Estimates, from a fitted model

# ML-estimated band gap energy [eV]; ML-estimated highest phonon frequency [wavenumbers]; ML-estimated shear modulus [GPa]
K2SnHgS4: 2.69 350 12
Sr₅Se₄S: 3.78 190 31
BiCoO₂.₈₅S₀.₁₅: 2.29 820 33
Fe₂Te₀.₆Se₂.₄: 0.61 280 20
Sr2LuSbO6: 4.09 760 78
Zn₀.₇₈Cd₂.₂₂P₂: 0.86 310 26
Pb₀.₉₇Ba₀.₀₃Te₀.₄₅Se₀.₃₅S₀.₂ (Fm3̄m): 0.36 73 25
HoH₁.₃O₀.₇: 2.76 1200 63
LiScEuS₃: 1.86 370 39
Na₀.₀₄Cu₀.₉₆GaS₂: 2.45 380 35
BaSi₄O₂: 1.43 680 41
Cu₀.₉₈K₀.₀₂GaSeTe: 1.45 240 26
Mn₃I₂S₂: 3.08 350 13
Cu₀.₀₀₉₉Li₀.₀₀₀₁Ga₂S₃: 2.93 410 25
FeCa₃ClO₄ (Pnma): 2.29 720 39
Zn₂Ca₂Na₂Si₂N₆: 3.26 920 66
Ag₄.₇₅Li₀.₂₅SbS₄: 1.78 370 9
Sr3Y2B4O12: 6.33 1300 48
Na₀.₄Cs₀.₆H: 4.26 670 9
Cu₀.₂₀₉Ag₀.₀₁₁Bi₂Se₃: 0.66 180 17
K₀.₁₆Cs₃.₈₄PbCl₆ (R3̄c): 4.32 200 6.4
YTlSe₂: 1.54 180 24
SrTi(GeO3)3: 3.88 940 46
CuC₀.₉₉O₀.₉₉N₀.₉₉I₀.₀₁: 3.99 2300 7.8